| crystal | symmetry | system | method | remark | result |
|---|---|---|---|---|---|
| SrCaPdMg | Amm2 | - | ML-r2SCAN | - | bulk modulus B 30.4 GPa |
| Hf₃N₂Cl₂ | P2/m | - | ML-r2SCAN | - | bulk modulus B 56 GPa |
| CsRbLi₂In₄Te₄S₄ | P1̄ | - | ML-r2SCAN+rVV10 | - | predicted electronic band gap 2.16 eV |
| Ca2MgBe6Al3As9 | P63 | - | ML-DD-r2SCANH with spin-orbit coupling | - | predicted electronic band gap 1.46 eV |
| indium nitride (112̄0) [P6₃mc] covered by potassium hexafluorosilicate (111) [Fm3̄m] | - | - | ML-r2SCAN+rVV10 with HSE06 band edges | - | valence-band offset (K₂SiF₆ minus InN) -5.01 eV |
| Mg₂ZnS₃ | Cc | O(S) | ML-r2SCAN with HSE06 band edges | further charges may be stable | (+/0) CTL above the VBM 0.10 eV |
| AlInGaP₃ | P1̄ | - | ML-HSE06 with spin-orbit coupling | - | predicted electronic band gap 2.12 eV |
| diboron triselenide (B₂Se₃) | R3̄c | - | ML-HSE06 | - | predicted electronic band gap 1.66 eV |